Machine-learning estimates for known or invented materials (not first-principles results):

[ML-r2SCAN with HSE06's shift] amorphous calcium silicon oxide (Si/(Ca+Si) = 0.47) (remark: a learned potential made the glass; this method failed a lab check): predicted Tauc-plot optical bandgap = 6.14 eV
[ML-r2SCAN with HSE06's shift] amorphous Ge–Se–S (49 at.% Ge, 33 at.% Se and 18 at.% S) (remark: a learned potential made the glass; this method failed a lab check): predicted Tauc-plot optical bandgap = 0.91 eV
[ML-r2SCAN with HSE06's shift] amorphous Ge–As–Se (47 at.% Ge, 23 at.% As and 30 at.% Se) (remark: a learned potential made the glass; this method failed a lab check): predicted Tauc-plot optical bandgap = 0.60 eV
[ML-r2SCAN with HSE06's shift] amorphous tantalum phosphorus silicon oxide (P/(Ta+P+Si) = 0.24, Si/(Ta+P+Si) = 0.08) (remark: a learned potential made the glass; this method failed a lab check): predicted Tauc-plot optical bandgap = 4.78 eV
[ML-r2SCAN with HSE06's shift] amorphous hafnium silicon oxide (Hf0.57Si0.43O2) (remark: a learned potential made the glass; this method failed a lab check): predicted Tauc-plot optical bandgap = 5.88 eV
[ML-r2SCAN with HSE06's shift] amorphous HfLuON (36.6 at.% Hf, 4.1 at.% Lu, 19.6 at.% O and 39.8 at.% N) (remark: a learned potential made the glass; this method failed a lab check): predicted Tauc-plot optical bandgap = 2.96 eV
[ML-r2SCAN with HSE06's shift] amorphous Ge–Sb–Se (13 at.% Ge, 53 at.% Sb and 34 at.% Se) (remark: a learned potential made the glass; this method failed a lab check): predicted Tauc-plot optical bandgap = 0.41 eV
[ML-r2SCAN with HSE06's shift] amorphous yttrium hafnium tantalum lead oxide (Hf/(Y+Hf+Ta+Pb) = 0.24, Ta/(Y+Hf+Ta+Pb) = 0.16, Pb/(Y+Hf+Ta+Pb) = 0.15) (remark: a learned potential made the glass; this method failed a lab check): predicted Tauc-plot optical bandgap = 4.15 eV
[ML-r2SCAN with HSE06's shift] amorphous silicon calcium oxide (Ca/(Si+Ca) = 0.19) (remark: a learned potential made the glass; this method failed a lab check): predicted Tauc-plot optical bandgap = 6.87 eV
[ML-r2SCAN with HSE06's shift] amorphous B46Si38Al16 oxynitride with 62% N (remark: a learned potential made the glass; this method failed a lab check): predicted Tauc-plot optical bandgap = 4.73 eV
[ML-r2SCAN with HSE06's shift] amorphous Ni89Mg11 oxynitride with 46% N (remark: a learned potential made the glass; this method failed a lab check): predicted Tauc-plot optical bandgap = 2.89 eV
[ML-r2SCAN with HSE06's shift] amorphous zirconium silicon hafnium oxide (Zr0.61Si0.29Hf0.1O2) (remark: a learned potential made the glass; this method failed a lab check): predicted Tauc-plot optical bandgap = 5.35 eV
[ML-r2SCAN with HSE06's shift] amorphous Ca–Si–Se (15 at.% Ca, 16 at.% Si and 69 at.% Se) (remark: a learned potential made the glass; this method failed a lab check): predicted Tauc-plot optical bandgap = 2.07 eV
[ML-r2SCAN with HSE06's shift] amorphous Lu58B42 oxynitride with 6% N (remark: a learned potential made the glass; this method failed a lab check): predicted Tauc-plot optical bandgap = 5.24 eV
[ML-r2SCAN with HSE06's shift] amorphous Sb–Te–Se (43 at.% Sb, 20 at.% Te and 37 at.% Se) (remark: a learned potential made the glass; this method failed a lab check): predicted Tauc-plot optical bandgap = 0.96 eV
[ML-r2SCAN with HSE06's shift] amorphous Ga–Al–Te (16 at.% Ga, 11 at.% Al and 73 at.% Te) (remark: a learned potential made the glass; this method failed a lab check): predicted Tauc-plot optical bandgap = 0.78 eV